Surrogate-model predictions

germanium, extra Mn atom between lattice sites directly beside a single Sb atom replacing Ge by ML-estimated HSE06 (remark: shallow levels aren't counted) -> transition level above valence band (+1/0) 0.69 eV
HfO2 [P21/c], interstitial C diffusion, monoclinic, charge +2 by ML-estimated r2SCAN -> activation energy for migration 1.3 eV
diamond cubic Si [Fd-3m], Ag_Si-Au_Si complex by ML-estimated HSE06 (remark: shallow levels aren't counted) -> transition level above valence band (+1/0) 0.09 eV
alpha-Al2O3, Cl_O substitution paired with germanium substituting for aluminum by estimated HSE06 -> complex binding energy with E_F at the valence band's top -0.36 eV
monoclinic ZrO2, K-on-Zr substitution paired with Si substituting for Zr at nearest-neighbour distance by ML-predicted HSE06 -> binding energy (positive if they attract) (Fermi level at the host's own trapped hole's level) 1.21 eV
HfZrO4 [Pc], extra, interstitial lithium atom beside an antimony atom occupying a hafnium site, an ordered alloy by surrogate HSE06 -> binding energy (positive if they attract) (Sb_Hf(-1) + Li_i(+1) → Sb_Hf–Li_i(0)) 0.39 eV
C [Fd-3m], Ga_C-P_C pair by ML-estimated HSE06 (remark: shallow levels aren't counted) -> transition level above valence band (+1/0) 0.59 eV
cuprite Cu2O, Ge_int(0) by estimated r2SCAN -> migration barrier 0.55 eV
Sc2O3 [Ia-3], Cu_int, q = 0, bixbyite by estimated r2SCAN -> diffusion barrier 0.76 eV
fluorite CaF2, carbon interstitial paired with interstitial hydrogen by ML-estimated HSE06 -> binding energy (positive if they attract) (C_i(0) + H_i(-1) → C_i–H_i(-1)) 1.31 eV
α-quartz SiO2, nearest-neighbour pair of interstitial H and Ca at a site normally held by Si by surrogate HSE06 -> binding energy of the pair in charge state +2 1.09 eV
zinc-blende GaP, Na on Ga's site next to interstitial H by surrogate HSE06 (remark: shallow levels aren't counted) -> position of the 0/-1 level above the VBM 0.22 eV
4H-SiC, Pd-on-C substitution directly beside Ga substituting for Si by ML-predicted HSE06 (remark: shallow levels aren't counted) -> transition level below conduction band (+1/0) 2.07 eV
zinc-blende GaAs, one Si atom in place of a host Ga atom in the first coordination shell of the Ti_Ga substitutional defect by ML-estimated HSE06 (remark: shallow levels aren't counted) -> transition level below conduction band (+2/+1) 0.96 eV
β-Ga2O3 [C2/m], W on Ga's site next to interstitial C by estimated HSE06 -> binding energy (positive if they attract) (W_Ga(+2) + C_i(+1) → W_Ga–C_i(+3)) -0.56 eV
β-Si3N4, O on N's site next to interstitial Li by surrogate HSE06 -> binding energy (positive if they attract) (O_N(-1) + Li_i(+1) → O_N–Li_i(0)) 1.51 eV
Si2N2O [Cmc21], mobile interstitial P, q = +3, orthorhombic by ML-HSE06 -> hopping barrier for long-range diffusion 1.38 eV
wurtzite GaN, nearest-neighbour pair of the Zr-on-Ga substitution and one Ca atom in place of a host Ga atom by ML-estimated HSE06 (remark: shallow levels aren't counted) -> ε(+1/0) − E_V 0.15 eV
CuAu-I ordered InGaAs2 [P-4m2], K on Ga's site next to Mn on In's site, an ordered alloy by estimated HSE06 -> binding energy at E_F = the valence band's top 0.44 eV
rhombohedral perovskite LaAlO3, Ca_La-Fe_i pair by ML-HSE06 -> binding energy for Ca_La(-1) + Fe_i(0) → Ca_La–Fe_i(-1) 0.23 eV
orthorhombic NiSi, vacancy-assisted Pd on Si sites (with V_Si) by ML-estimated r2SCAN -> diffusion barrier 1.76 eV
wurtzite BeO [P63mc], one Hf atom in place of a host Be atom with one Ti atom in place of a host Be atom as its nearest neighbour by estimated HSE06 (remark: shallow levels aren't counted) -> thermodynamic -1/-2 level above the valence band 8.47 eV
anatase (TiO2), substitutional Cu on the Ti sublattice paired with substitutional Zr on the Ti sublattice by ML-estimated HSE06 (remark: shallow levels aren't counted) -> thermodynamic -1/-2 level above the valence band 1.8 eV
h-BN [P63/mmc], complex of potassium at a boron site and tin at a boron site by surrogate HSE06 (remark: shallow levels aren't counted) -> E(+3/+1) − E_VBM 0.08 eV